These notes report only estimates from a machine-learned model of what the named methods would give, not calculations or measurements. Some random noise has been added.

The entry for a pair of adjacent defects in fluorite CeO2 comprising substitutional Mn on the Ce site and a single Ta interstitial records the surrogate HSE06 binding energy (energy released when two neutral defects form a neutral pair) as 4.2 eV.
If surrogate r2SCAN is used for the ScNi2Ga/Si(001) heterointerface hosting an extra B atom between lattice sites (remark: an idealized interface), the resulting interfacial segregation energy is -3.4 eV.
Based on surrogate r2SCAN, the relaxed separation work for Ni(001) in contact with rock salt-type TaN(001) across an interface containing 6.2e14 Cl atoms per square centimetre (remark: not checked against measurements) is estimated at 0.6 J/m2.
The surrogate r2SCAN data give the interfacial work of separation for Mg(0001) on YOF(0001) (rhombohedral oxyfluoride structure) with a sheet density of 1.0e15 B atoms per cm² trapped beneath the film (remark: not checked against measurements) as about 0.9 J/m2.
Note that the surrogate HSE06 interstitial binding energy (relative to the existing neutral cluster and a distant neutral interstitial, positive if bound) for a single N interstitial held at the dopant-decorated vacancy SbV in silicon is 3.6 eV.
With the surrogate r2SCAN functional, the dopant segregation energy (positive if the dopant prefers the semiconductor interior to every interface site) for the Gd (hcp)/SiGe(110) interface with a single C atom replacing Si (remark: an idealized interface) works out to about -0.52 eV.
The surrogate r2SCAN prediction for the work of separation of Ag(111) bonded to MoB(110) (α-MoB structure) with Cl at an areal density of 12.5 nm^-2 in between (remark: not checked against measurements) is about 1.2 J/m2.
The surrogate r2SCAN+rVV10 relaxed work of separation (cost per unit area of detaching the film, with the impurity on the more favourable face) for the interface between W(110) and anti-CdI2-type Ta2C(01-11) containing an amount of N equivalent to 0.42 ML (remark: this method has passed no lab check, and failed one on pairs that react) is about 3.9 J/m2.
Note on La substituting for Ge immediately neighbouring a single Nb interstitial in Ge: neutral-pair binding energy with surrogate HSE06 is 1.96 eV.
The surrogate HSE06 number for the binding energy (drop in energy from two distant neutral defects to one neutral pair) of Mn substituting for Zn and an interstitial Nb atom in adjacent positions in the zinc-blende ZnS lattice is 3.4 eV.
The short answer is that the surrogate r2SCAN relaxed work of adhesion for the Ru(0001)/C-ended tungsten carbide-type WC(0001) interface with H at 0.33 monolayer coverage (remark: not checked against measurements) is 3.96 J/m².
The entry for one Co atom in an interstitial position with Sb occupying one N site as its nearest neighbour in bulk hexagonal BN records the surrogate HSE06 binding energy (cost of moving the two defects far apart, all species neutral) as about 1.45 eV.
Surrogate r2SCAN | Bi on a host lattice site at the plane of contact between YIr (relaxed from COD 1523282) and Si(001) (remark: an idealized interface) | interfacial segregation energy (energy at the preferred interface site, taking the semiconductor interior as zero) | about -1.6 eV
Applied to the NiAl(110)-on-CrB-type TaB(111) interface carrying 12.3 atoms of P per square nanometre (remark: this method has passed no lab check, and failed one on pairs that react), surrogate r2SCAN+rVV10 gives the relaxed work of separation as 1.6 J/m².
Entry for the Ag(111)/α-cristobalite-type SiO2(101) junction incorporating Ti at 13.5 atoms per nm² (remark: this method failed a lab check: a work of adhesion's change between two substrates): surrogate r2SCAN+rVV10 relaxed separation work = 1.9 J/m².
